Ru2P/c-BN(001) stack; ML-r2SCAN with HSE06 band edges (remark: this method failed a lab check); electron barrier: 3.47 eV
V3Pt/GaN(000-1) stack; ML-r2SCAN with HSE06 band edges (remark: this method failed a lab check); electron barrier: 1.13 eV
Rh3Te2 on c-BN(110); ML-r2SCAN with HSE06 band edges (remark: this method failed a lab check); electron barrier: 2.97 eV
PdH/Si(110) stack; ML-r2SCAN with HSE06 band edges (remark: this method failed a lab check); electron barrier: 0.60 eV
Y5Si3 on SiGe(110); ML-r2SCAN with HSE06 band edges (remark: this method failed a lab check); electron barrier: 0.54 eV
NiZn/β-Ga2O3(010) stack; ML-r2SCAN with HSE06 band edges (remark: this method failed a lab check); electron barrier: 0.81 eV
Ru/3C-SiC(001) stack; ML-r2SCAN with HSE06 band edges (remark: this method failed a lab check); electron barrier: 0.66 eV
PtSn4/c-BN(001) stack; ML-r2SCAN with HSE06 band edges (remark: this method failed a lab check); electron barrier: 3.26 eV
Co on SiGe(001); ML-r2SCAN with HSE06 band edges (remark: this method failed a lab check); electron barrier: 0.71 eV
Au3Zn on ZnO(0001); ML-r2SCAN with HSE06 band edges (remark: this method failed a lab check); electron barrier: -0.06 eV
Ag3In/SiGe(110) stack; ML-r2SCAN with HSE06 band edges (remark: this method failed a lab check); electron barrier: 0.83 eV
TaS2/O-terminated diamond(001) stack; ML-r2SCAN with HSE06 band edges (remark: this method failed a lab check); electron barrier: 2.65 eV
Ta2Co/BAs(110) stack; ML-r2SCAN with HSE06 band edges (remark: this method failed a lab check); electron barrier: 1.34 eV
YH2/GaAs(001) stack; ML-r2SCAN with HSE06 band edges (remark: this method failed a lab check); electron barrier: 0.31 eV
RhTe2 on F-terminated diamond(111); ML-r2SCAN with HSE06 band edges (remark: this method failed a lab check); electron barrier: 1.37 eV
ScNi5/GaAs(001) stack; ML-r2SCAN with HSE06 band edges (remark: this method failed a lab check); electron barrier: 0.48 eV
FeB4/F-terminated diamond(110) stack; ML-r2SCAN with HSE06 band edges (remark: this method failed a lab check); electron barrier: 1.01 eV
RhTe2/Ge(111) stack; ML-r2SCAN with HSE06 band edges (remark: this method failed a lab check); electron barrier: 0.60 eV
Cr3Ge/6H-SiC(0001) stack; ML-r2SCAN with HSE06 band edges (remark: this method failed a lab check); electron barrier: 0.88 eV
Y3Au2/diamond(001) stack; ML-r2SCAN with HSE06 band edges (remark: this method failed a lab check); electron barrier: 4.36 eV
MnB/4H-SiC(0001) stack; ML-r2SCAN with HSE06 band edges (remark: this method failed a lab check); electron barrier: 1.06 eV
TiAl3/BeTe(110) stack; ML-r2SCAN with HSE06 band edges (remark: this method failed a lab check); electron barrier: 1.56 eV
PdSn4/InAlP2(001) stack; ML-r2SCAN with HSE06 band edges (remark: this method failed a lab check); electron barrier: 1.18 eV
Ta2Si/H-terminated diamond(001) stack; ML-r2SCAN with HSE06 band edges (remark: this method failed a lab check); electron barrier: 4.86 eV